Compound  Space group  Case  Theory  Remark  Result
In₀.₁₂₅Ga₀.₈₇₅P/In₀.₁₂₅Ga₀.₈₇₅As₀.₅P₀.₅ heterojunction grown on GaAs(001)  -  -  ML-HSE06+SOC  this method failed a lab check  ΔE_v (In₀.₁₂₅Ga₀.₈₇₅P relative to In₀.₁₂₅Ga₀.₈₇₅As₀.₅P₀.₅) -0.15 eV
monolayer MoSi2N4 on Nb2CS2  -  -  ML-r²SCAN+rVV10  -  W_ad (unrelaxed) 0.33 J m-2
ScBi₂Te₄  R3̄m  -  ML-PBEsol+SOC  -  ρ(300 K) 149 uOhm cm
Pa3̄ PdSb₂ (111)/R3m GeTe (112̄0) stack  -  -  ML-r²SCAN+rVV10  this method failed a lab check  work per unit area to separate the interface into two free surfaces 1.24 J m-2
Ca2TiSe4  Pnma  -  ML-HSE06 hybrid DFT  -  estimated energy band gap 2.85 eV
KNbBiTe₆PdPt₂  Cmm2  -  ML-r²SCAN+rVV10  -  estimated energy band gap 0.00 eV
VP6  R-3m  (10-14) surface  ML-r2SCAN meta-GGA  -  γ_surf 0.64 J m-2
KHf₂As₃O₁₂  R3̄c  -  ML-r2SCAN meta-GGA  -  bulk elastic modulus 94 GPa
Pnma NdRhO₃ (011) covered by Im3̄m Nb (100)  -  -  ML-r²SCAN+rVV10 with HSE06 band edges  this method failed a lab check; 4f levels left out  Schottky barrier to the conduction band 0.79 eV
ErNiGa  Pnma  -  ML-r2SCAN meta-GGA  -  E_f -0.69 eV/atom
AlSb (001) with a Mg₃La overlayer  -  -  ML-r2SCAN meta-GGA  -  interface energy -0.51 J m-2
Al₂AcCaF₁₁  Pm  Al/Ca site exchange, charge: 0  ML-r2SCAN meta-GGA  -  defect formation energy E_form of a closely spaced antisite pair 2.76 eV
NbAl₃O₆  P1̄  Be on the Al site  ML-r²SCAN with HSE06 band edges  further charges may be stable  acceptor ionization energy (0/1−) 0.87 eV
P4/nmm Ba₂OTe (001) covered by Fm3̄m GeTe (111)  -  -  ML-r²SCAN+rVV10 with HSE06 band edges  -  ΔE_v (GeTe relative to Ba₂OTe) 1.30 eV
CdZn4Te5  Amm2  -  ML-r²SCAN and r²SCAN+rVV10  -  high-frequency dielectric constant ε_∞ 7.73
amorphous lead zirconium oxide (Zr/(Pb+Zr) = 0.28)  -  -  ML-r2SCAN meta-GGA  a learned potential made the glass  DC dielectric constant 21.2